Machine-learning estimates for known or invented materials (not calculations)

When a dilute P solute in Ag (Fm-3m) is calculated with ML-r2SCAN, the dissolution energy from the elemental solute is 0.77 eV.
We ran ML-r2SCAN+rVV10 on a-Ge0.54Te0.29Se0.17 (remark: a learned potential made the glass) and found that its mass per unit volume is 5.27 g/cm3.
We ran an ML model of a dielectric-dependent hybrid+SOC on β-Al0.75In0.5Ga0.75O3/β-In0.25Ga1.75O3 on β-AlGaO3(−201) (remark: this method failed a lab check) and found that its conduction band step from β-Al0.75In0.5Ga0.75O3 to β-In0.25Ga1.75O3 is -0.19 eV.
We ran ML-r2SCAN on the (01-18) surface of Ta8AlSb (R-3m) and found that its workfunction is 3.99 eV.
We ran ML-r2SCAN+rVV10 with HSE06 band edges on monolayer phosphorene/VS2 (remark: this method failed a lab check) and found that its φ_Bn is 1.28 eV.
We ran ML-r2SCAN on B4CsO6 (Pbam) and found that its mean linear CTE at room temperature is 11.3 ×10⁻⁶ K⁻¹.
We ran an ML model of the study of adsorption in HSE06 (starting from r2SCAN's structures) on the Fe3MoO3S12W3 (012) surface (P2_12_12) and found that its HSE06 adsorption energy of OH is 0.28 eV.
We ran ML-r2SCAN with HSE06 band edges on interstitial hydrogen in OS4Sr5 (I-4m2) (remark: further charges may be stable) and found that its transition level ε(+/0) measured from the VBM is 2.60 eV.
We ran ML-r2SCAN on As3S4Si3W2 (P31c) (at T = 300 K) and found that its monoisotopic lattice thermal conductivity is 58 W m⁻¹ K⁻¹.
We ran ML-r2SCAN and r2SCAN+rVV10 on Sc2Se5 (P1) and found that its ε_s is 20.7.
We ran ML-r2SCAN+rVV10 with HSE06 band edges on an indium substitutional on mercury in BaHg2Se3 (Imm2) (remark: further charges may be stable) and found that its acceptor ionization energy (0/−) is 1.13 eV.
We ran ML-DD-r2SCANH on Na2SO4·8H2O (P-1) and found that its estimated energy band gap is 9.94 eV.
When monolayer MoSi2N4/Pd(110) is calculated with ML-r2SCAN+rVV10, the unrelaxed work of separation W_sep is 0.75 J/m^2.
When the GeO4W (010) surface (Pna2_1) (from the bulk band edges) is calculated with ML-HSE06, the IP is 6.35 eV.
We ran ML-HSE06 on Li7RhO6 (R3) and found that its estimated energy band gap is 1.48 eV.
When CuEr2RbS4 (C2/m) is calculated with ML-r2SCAN, the high-frequency dielectric constant ε_∞ (r2SCAN) is 5.64.
When a Ni3Be electrode on HfSiO4, with 2 interfacial O atoms per nm² is calculated with ML-r2SCAN (remark: a learned potential made the glass), the unrelaxed work of separation is 1.61 J/m^2.
When Cl5H8InN2 (P4/nmm) is calculated with ML-r2SCAN, the enthalpy of formation is -0.85 eV atom⁻¹.
When the ScPt–CdSe(000-1) interface is calculated with ML-r2SCAN with HSE06 band edges (remark: this method failed a lab check), the φ_Bn is -0.01 eV.
When AgClF (R3) is calculated with ML-HSE06, the estimated energy band gap is 1.08 eV.
When amorphous In62Ga19Zn19 oxide is calculated with ML-r2SCAN+rVV10 (remark: a learned potential made the glass), the E-modulus is 107 GPa.
When the (110) surface of SnAg8 (I4/mmm) is calculated with ML-r2SCAN, the workfunction is 4.32 eV.
When CrFe3 (P3) is calculated with ML-r2SCAN, the plasma frequency is 3.07 eV.
We ran ML-r2SCAN on the S2TeW3 (211) surface (P4_132) and found that its workfunction is 4.56 eV.
We ran ML-PBEsol+SOC on CuGaIrTi (F-43m) and found that its intrinsic resistivity at 300 K is 83 μΩ·cm.
We ran ML-PBEsol on the (010) surface of CaLaAu4 (Imm2) and found that its specific surface energy is 0.89 J/m^2.
When Ce(001) in contact with LaAlO3(11−20) is calculated with ML-r2SCAN+rVV10 (remark: this method failed a lab check), the work of separation W_sep is 1.71 J/m^2.
We ran ML-r2SCAN+rVV10 on MgS4W (C2/c) and found that its electron effective mass m* is 1.12 mₑ.
When a cubic CuI(110)/SnTe(100) heterostructure is calculated with ML-r2SCAN+rVV10 with HSE06 band edges, the valence band step from SnTe to CuI is -0.80 eV.
We ran ML-r2SCAN on an amorphous SiO2/HfO2 gate stack with 50% Dy–50% Ra oxide dipole layer (remark: a learned potential made the glass; this method failed a lab check; the HfO2 is largely crystalline) and found that its gate threshold voltage shift is -0.767 V.
When a native aluminum interstitial in Al2Ca3F12 (Pn-3m) is calculated with ML-HSE06 (remark: further charges may be stable), the acceptor ionization energy (0/−) is 8.49 eV.
When Bi2Hg2SSe4 (P-3m1) is calculated with ML-r2SCAN+rVV10, the Tr(κ_L)/3 of the isotopically pure material at room temperature (BTE, r2SCAN functional) is 0.86 W m⁻¹ K⁻¹.